A fitted model's guesses for materials that may not exist (not simulated directly):

ML-r2SCAN meta-GGA run on RbTl in P6₃/mmc finished: ρ0λ along the best axis = 167 ×10⁻¹⁶ Ω m²
ML-r2SCAN meta-GGA run on Ca₄MgCu₅ in P4/mmm finished: ρ0λ along the best axis = 10.2 ×10⁻¹⁶ Ω m²
ML-r2SCAN meta-GGA run on Fe₂Pt₈Ag in Pmm2 finished: ρ0λ along the best axis = 10.5 ×10⁻¹⁶ Ω m²
ML-r2SCAN meta-GGA run on YSc₂Sn in Cmcm finished: ρ0λ along the best axis = 27.3 ×10⁻¹⁶ Ω m²
ML-r2SCAN meta-GGA run on Ba₂Mg₃AlHf₄ in P4̄m2 finished: ρ0λ along the best axis = 19.7 ×10⁻¹⁶ Ω m²
ML-r2SCAN meta-GGA run on Pd6Pt2Sb in P-1 finished: ρ0λ along the best axis = 10.6 ×10⁻¹⁶ Ω m²
ML-r2SCAN meta-GGA run on Mo₂₆Sb in R3̄m finished: ρ0λ along the best axis = 11.4 ×10⁻¹⁶ Ω m²
ML-r2SCAN meta-GGA run on Hf₂Ga₇CoAu₇ in Cmc2₁ finished: ρ0λ along the best axis = 16.0 ×10⁻¹⁶ Ω m²
ML-r2SCAN meta-GGA run on Rh₁₇PdAl₁₁ in Cm finished: ρ0λ along the best axis = 14.0 ×10⁻¹⁶ Ω m²
ML-r2SCAN meta-GGA run on Ca₃Si₉Mo₄Au₉ in R3m finished: ρ0λ along the best axis = 28.0 ×10⁻¹⁶ Ω m²
ML-r2SCAN meta-GGA run on NbNi₉Al₂ in P4/mmm finished: ρ0λ along the best axis = 21.6 ×10⁻¹⁶ Ω m²
ML-r2SCAN meta-GGA run on Zr3AuAl3Si2 in Amm2 finished: ρ0λ along the best axis = 21.2 ×10⁻¹⁶ Ω m²